1. Ag8Pd4Sr in #139: ML-DFT (r2SCAN) ω_p 5.18 eV